Machine-learning estimates, not calculations

ML-estimated r2SCAN+rVV10 run on La(001) on a Ca-terminated orthorhombic perovskite-structured CaZrO3(010) substrate (remark: this method failed a lab check: a work of adhesion's change between two substrates) finished: work of separation = 1.1 J/m²
ML-estimated r2SCAN+rVV10 run on P-3m1 CaCd2Sb2(01-11)/C2/m Ca3V2O8(100) finished: work of separation = 0.6 J/m²
ML-estimated r2SCAN+rVV10 run on F-43m GaAs(111)B/P6_3/mmc MnTe(0001) finished: work of separation = 0.8 J/m²
ML-estimated r2SCAN+rVV10 run on P6_3mc MoN(11-20)/Pnma LaBO3(011) (remark: this method failed a lab check: work of separation) finished: work of separation = 1.8 J/m²
ML-estimated r2SCAN+rVV10 run on P-3m1 SnSe2(0001)/Pmn2_1 Ag3PS4(010) finished: work of separation = 0.3 J/m²
ML-estimated r2SCAN+rVV10 run on P63/mmc Cr2AlC(10-10) on P63/mmc Tc(10-10) finished: work of separation = 3.1 J/m²
ML-estimated r2SCAN+rVV10 run on Pmmn RuB2(001)/F-43m ZnTe(110) (remark: this method failed a lab check: work of separation) finished: work of separation = 1.6 J/m²
ML-estimated r2SCAN+rVV10 run on Fm-3m TaN(100)/P6/mmm YCo5(11-21) finished: work of separation = 3.2 J/m²
ML-estimated r2SCAN+rVV10 run on R-3m Bi(01-12)/I4_1/amd YPO4(110) (remark: this method failed a lab check: work of separation) finished: work of separation = 0.3 J/m²
ML-estimated r2SCAN+rVV10 run on Pm-3m NbRh3(110) on I4/mmm TiAl3(001) finished: work of separation = 4.8 J/m²
ML-estimated r2SCAN+rVV10 run on Pna21 MgSiN2(010) on R-3c InBO3(10-11) finished: work of separation = 1.8 J/m²
ML-estimated r2SCAN+rVV10 run on R-3m NaYS2(10-14)/Pnma SrZnO2(001) finished: work of separation = 1.1 J/m²